Estimated by a model fitted to DFT

calcium tungstate (101) on samarium oxysulfide (0001) was studied in ML-predicted r2SCAN+rVV10, where its work of separation equals 1 J/m².

nickel monosilicide (001) on nickel(100) was studied in ML-predicted r2SCAN+rVV10, where its work of separation equals 4.2 J/m².

magnesium silicon arsenide (001) on potassium tantalate (110) was studied in ML-predicted r2SCAN+rVV10, where its work of separation equals 1.4 J/m².

Within ML-predicted r2SCAN+rVV10, β-W(110) on potassium hexachlorostannate (110) (remark: this method failed a lab check: work of separation) is found to have a work of separation of 1.5 J/m².

Ir2Si(100) on scandium monoselenide (100) was studied in ML-predicted r2SCAN+rVV10, where its work of separation equals 3.3 J/m².

CaMg2Sb2(0001) on beryllium oxide (0001)B was studied in ML-predicted r2SCAN+rVV10, where its work of separation equals 1.1 J/m².

Within ML-predicted r2SCAN+rVV10, nickel monoboride (010) on palladium sulfide (001) (remark: this method failed a lab check: work of separation) is found to have a work of separation of 1.9 J/m².

Within ML-predicted r2SCAN+rVV10, TaIr3(110) on CuMnAs(001) is found to have a work of separation of 4.4 J/m².

Within ML-predicted r2SCAN+rVV10, P-3m1 Co2AlSi2(0001) on Im-3m Ta(110) is found to have a work of separation of 4.5 J/m².

Fm-3m InTe(100) on I41/a BaAu2O4(101) was studied in ML-predicted r2SCAN+rVV10 (remark: this method failed a lab check: work of separation), where its work of separation equals 0.9 J/m².

Pm-3m HoHg(110) on Pa-3 MgSe2(110) was studied in ML-predicted r2SCAN+rVV10 (remark: this method failed a lab check: work of separation), where its work of separation equals 2.5 J/m².

Within ML-predicted r2SCAN+rVV10, P21/m ZrTe3(001) on Pnma LaLuO3(100) (remark: this method failed a lab check: work of separation) is found to have a work of separation of 0.6 J/m².

Within ML-predicted r2SCAN+rVV10, F-43m ZnSe(110) on Pnma CaTiO3(100) is found to have a work of separation of 1 J/m².

P4/nmm PbClF(001) on P-4m2 InGaAs2(001) [zincblende (100)] was studied in ML-predicted r2SCAN+rVV10, where its work of separation equals 0.5 J/m².

Nb2Se(100) on scandium trialuminide (110) was studied in ML-predicted r2SCAN+rVV10, where its work of separation equals 1.8 J/m².

TiW(110) [bcc (110)] on PrPt2(110) was studied in ML-predicted r2SCAN+rVV10, where its work of separation equals 4 J/m².

Within ML-predicted r2SCAN+rVV10, calcium iodide (0001) on lithium antimonide (111) is found to have a work of separation of 0.2 J/m².

Within ML-predicted r2SCAN+rVV10, Pm-3m ScPt3(100) on Fd-3m Ti2C(100) is found to have a work of separation of 4.2 J/m².

Within ML-predicted r2SCAN+rVV10, LiTl(110) on Hf3AlN(021) is found to have a work of separation of 2.1 J/m².

Within ML-predicted r2SCAN+rVV10, hexagonal cobalt(10-10) on lanthanum copper oxyselenide (102) (remark: this method failed a lab check: work of separation) is found to have a work of separation of 1.5 J/m².

Within ML-predicted r2SCAN+rVV10, trimolybdenum silicide (100) on iron monosilicide (100) (remark: this method failed a lab check: work of separation) is found to have a work of separation of 4.2 J/m².

tantalum dioxide (100) on Sr3GeO(100) was studied in ML-predicted r2SCAN+rVV10 (remark: this method failed a lab check: work of separation), where its work of separation equals 1.2 J/m².

Within ML-predicted r2SCAN+rVV10, P4/nmm AcOCl(001) on Fd-3m MgRh2O4(100) is found to have a work of separation of 1.6 J/m².

Within ML-predicted r2SCAN+rVV10, zirconium molybdate (001) on AlGaAs2(100) [zincblende (110)] is found to have a work of separation of 1 J/m².